Neural-network predictions for possibly hypothetical materials (not calculations).

monoclinic AsCo8V2 [#12]; ML-r2SCAN; states at the Fermi level 0.82 per eV per atom
cubic AuNi4W [#216]; ML-r2SCAN; states at the Fermi level 0.74 per eV per atom
tetragonal Ca5Cu4Pd [#123]; ML-r2SCAN; states at the Fermi level 0.617 per eV per atom
rhombohedral Al2Hf3Zr3 [#155]; ML-r2SCAN; states at the Fermi level 0.94 per eV per atom
tetragonal CuHfLaPt [#99]; ML-r2SCAN; states at the Fermi level 0.72 per eV per atom
orthorhombic Pd2Pt5Rh [#69]; ML-r2SCAN; states at the Fermi level 1.24 per eV per atom
tetragonal Ag2AlAu [#139]; ML-r2SCAN; states at the Fermi level 0.253 per eV per atom
tetragonal Ca2Cu15Dy3In6Zn3 [#99]; ML-r2SCAN; states at the Fermi level 0.363 per eV per atom
tetragonal LaMnZr [#129]; ML-r2SCAN; states at the Fermi level 0.99 per eV per atom
orthorhombic Ir3Ni [#59]; ML-r2SCAN; states at the Fermi level 1.11 per eV per atom
tetragonal Ga7La2Ni [#115]; ML-r2SCAN; states at the Fermi level 0.304 per eV per atom
ZrMn4Nb6Al [F-43m]; ML-r2SCAN; states at the Fermi level 0.707 per eV per atom
tetragonal AlCo2U2 [#127]; ML-r2SCAN; states at the Fermi level 1.01 per eV per atom
tetragonal Ge2TaZr2 [#127]; ML-r2SCAN; states at the Fermi level 0.356 per eV per atom
YZrScRh9 [R-3m]; ML-r2SCAN; states at the Fermi level 0.84 per eV per atom
Ca2Ni2Zn [C2/c]; ML-r2SCAN; states at the Fermi level 0.470 per eV per atom
orthorhombic CoIr5Mn2 [#55]; ML-r2SCAN; states at the Fermi level 0.82 per eV per atom
monoclinic Ir2Si4Y3 [#12]; ML-r2SCAN; states at the Fermi level 0.433 per eV per atom
rhombohedral CaPd3Si5Y [#146]; ML-r2SCAN; states at the Fermi level 0.315 per eV per atom
VSnPtN3O3 [P-31m]; ML-r2SCAN; states at the Fermi level 0.176 per eV per atom
rhombohedral Ag2CaMg [#166]; ML-r2SCAN; states at the Fermi level 0.444 per eV per atom
orthorhombic GaTiW2 [#40]; ML-r2SCAN; states at the Fermi level 0.95 per eV per atom
tetragonal FeLaNiSb2 [#129]; ML-r2SCAN; states at the Fermi level 0.424 per eV per atom
orthorhombic Ca2NiSr [#65]; ML-r2SCAN; states at the Fermi level 0.588 per eV per atom